# Surrogate-model predictions for possibly hypothetical materials (not simulated directly)

* CaSn3Br8 (No. 166): ML-r²SCAN+rVV10 m*h,∥c 2.10 m0
* RbPF6 (No. 148): ML-DFT (r2SCAN) m*h,∥c 19.8 m0
* Li3Bi2F9 (No. 150): ML-DFT (r2SCAN) m*h,∥c 3.7 m0
* CsRb2I2F (No. 139): ML-r²SCAN+rVV10 m*h,∥c 9.5 m0